According to ML-r²SCAN+rVV10, bilayer NbWTe4 (remark: this method failed a lab check) has an ideal work of separation of 0.376 J/m².

According to ML-r²SCAN+rVV10, double-layer TaCoTe3 (remark: this method failed a lab check) has an ideal work of separation of 0.339 J/m².

According to ML-r²SCAN+rVV10, bilayer CuBr(OH) (remark: this method failed a lab check) has an ideal work of separation of 0.389 J/m².

At the ML-r²SCAN+rVV10 level, double-layer VNiTe5 (remark: this method failed a lab check) shows an ideal work of separation of 0.374 J/m².

At the ML-r²SCAN+rVV10 level, double-layer BiTe2 (remark: this method failed a lab check) shows an ideal work of separation of 0.355 J/m².

According to ML-r²SCAN+rVV10, double-layer FeOCl (remark: this method failed a lab check) has an ideal work of separation of 0.222 J/m².

According to ML-r²SCAN+rVV10, double-layer In2S5 (remark: this method failed a lab check) has an ideal work of separation of 0.380 J/m².

At the ML-r²SCAN+rVV10 level, bilayer CrO3 (remark: this method failed a lab check) shows an ideal work of separation of 0.283 J/m².

According to ML-r²SCAN+rVV10, double-layer NiC2N2Se2 (remark: this method failed a lab check) has an ideal work of separation of 0.231 J/m².

According to ML-r²SCAN+rVV10, double-layer In2Se5 (remark: this method failed a lab check) has an ideal work of separation of 0.317 J/m².

According to ML-r²SCAN+rVV10, double-layer ReSeS (remark: this method failed a lab check) has an ideal work of separation of 0.333 J/m².

At the ML-r²SCAN+rVV10 level, bilayer NiTe (remark: this method failed a lab check) shows an ideal work of separation of 0.607 J/m².